Estimates for ideal, clean interfaces

formula & functional & remark & interfacial work of separation [J m⁻²] \\
\hline
film of hexagonal Co (10$\bar{1}$1) on wurtzite-derived Mg$_{2}$PN$_{3}$ (100) & ML-r2SCAN+rVV10 & this method failed a lab check: work of separation & 1.23 \\
film of rhombohedral Ti$_{5}$Al$_{2}$C$_{3}$ (0001) on L12 PaIr$_{3}$ (100) & ML-r2SCAN+rVV10 & - & 5.65 \\
P4/mmm CoPt(100) on Pbcn Mo2C(111) & ML-r2SCAN+rVV10 & - & 4.23 \\
Fm-3m Cu(100) on Ibam Ti6Ge5(010) & ML-r2SCAN+rVV10 & - & 3.01 \\
film of hexagonal GaN (0001)B on cubic C (111) & ML-r2SCAN+rVV10 & - & 5.17 \\
film of CuAu-I-type MnPt (101) on L12 ScRh$_{3}$ (100) & ML-r2SCAN+rVV10 & - & 4.21 \\
film of cubic Mg$_{3}$NF$_{3}$ (100) on trigonal PtS$_{2}$ (0001) & ML-r2SCAN+rVV10 & - & 0.55 \\
P6/mmm NbAu2(10-10) on P63/mmc Ti2GaC(0001) & ML-r2SCAN+rVV10 & - & 4.44 \\
R-3m B13C2(01-15) on Fm-3m CaSe(100) & ML-r2SCAN+rVV10 & this method failed a lab check: work of separation & 0.72 \\
Pnma NiSi(011) on P-6m2 MoC(11-20) & ML-r2SCAN+rVV10 & - & 4.15 \\
film of tetragonal Ba$_{2}$CaWO$_{6}$ (112) on orthorhombic Sc$_{2}$Te$_{3}$ (001) & ML-r2SCAN+rVV10 & - & 0.98 \\
film of orthorhombic PbO (100) on rhombohedral LaAlO$_{3}$ (10$\bar{1}$1) & ML-r2SCAN+rVV10 & - & 0.58 \\
Ga (010) on a Ti-terminated Ti$_{5}$Si$_{3}$ (10$\bar{1}$1) substrate & ML-r2SCAN+rVV10 & this method has passed no lab check, and failed one on pairs that react & 3.11 \\
film of tetragonal Mn$_{2}$Au (001) on hexagonal CdSe (11$\bar{2}$0) & ML-r2SCAN+rVV10 & this method failed a lab check: work of separation & 1.42 \\
film of D88 Ti$_{5}$Si$_{3}$ (10$\bar{1}$0) on FeB-type ZrGe (001) & ML-r2SCAN+rVV10 & - & 3.12 \\
film of trigonal TiS$_{2}$ (0001) on tetragonal LaOCl (001) & ML-r2SCAN+rVV10 & - & 0.26 \\